Mg8Zn7Si15Sb29P (Pmm2)
functional: ML-r2SCANh
remark: without LO-TO splitting
ω_max(Γ): 405 cm⁻¹